Surrogate-model predictions (not first-principles results):

Calculations on Sc2GeSe4 (space group Fd-3m) with ML-DFT-HSE06 yield a predicted bandgap energy of 1.2 eV.
With ML-DFT-r2SCAN, we obtain for a (100)-oriented surface of SiRu6Zn (space group Fm-3m) a surface formation energy of 2.2 J/m2.
With ML-DFT-r2SCAN, we obtain for WNbFrO6 (space group Cc) a high-frequency dielectric constant of 4.6.
Calculations on amorphous Ga14Si5Te49Se32 with ML-r2SCAN+D3 (remark: a learned potential made the glass) yield a formation energy per atom of -0.2 eV atom⁻¹.
Calculations on KNbO3/Sr0.5Pb0.5Sn0.75Ge0.25O3 on BiAlO3(001) with an ML model of a dielectric-dependent hybrid with spin–orbit coupling (remark: this method failed a lab check) yield a conduction band offset ΔEc (positive if lower in the first layer) of 0.9 eV.
Calculations on a (110)-oriented surface of ReMo4As4 (space group I4/m) with an ML model of the study of adsorption in HSE06 (starting from r2SCAN's structures) yield a HSE06 adsorption energy of H of -0.1 eV.
With ML-r2SCAN+U, we obtain for Sn3Cu6In3V5O22 (space group C2/m) an effective mass of holes of 7 m₀.
With ML-r2SCAN+rVV10 with HSE06 band edges, we obtain for the Ti3InN(100) [Pm-3m]/gallium nitride (10-10) [P63mc] interface, fit 3 (remark: this method failed a lab check) a Schottky barrier height for electrons of 0.9 eV.
Calculations on a (110)-oriented surface of W3MoSn6Ag3Ba3 (space group Cmcm) with an ML model of the study of adsorption in HSE06 (starting from r2SCAN's structures) yield an adsorption energy E_ads of H2O calculated with the HSE06 hybrid functional of -0.6 eV.
Calculations on a sulfur vacancy in SnS3 (space group P-421m) (growth conditions giving the lowest defect formation energy) with ML-r2SCAN+rVV10 with HSE06 band edges (remark: further charges may be stable) yield a formation energy with the Fermi level at midgap of 0.6 eV.
Calculations on La3CO2 (space group Immm) with ML-DFT-r2SCAN yield a plasma energy of 4.2 eV.
With ML-r2SCAN on a learned potential's paths, we obtain for migration of the lanthanum vacancy in Zn5La4Po2O8 (space group Pnnn) (ion charge: 1, path: the easiest) an activation barrier for hopping of 2.6 eV.
Calculations on Cs2LiCoC6N6 (space group Fm-3m) with ML-DFT-r2SCAN yield an effective mass of holes of 6 m₀.
With ML-r2SCAN+rVV10 with HSE06 band edges, we obtain for the Yb3Si5(10-11) [P-62m]/magnesium aluminate (111) [Fd-3m] interface, fit 3 (remark: this method failed a lab check) a Schottky barrier height for electrons of 2.5 eV.
With ML-DFT-r2SCAN, we obtain for a (100)-oriented surface of GaIrNb6 (space group Pm-3) a workfunction of 4.1 eV.
Calculations on the Ca4As2O(103) [I4/mmm]/cuprous oxide (110) [Pn-3m] heterojunction, fit 2 with ML-r2SCAN+rVV10 with HSE06 band edges yield a valence band offset ΔEv (positive if lower in the substrate) of 0.9 eV.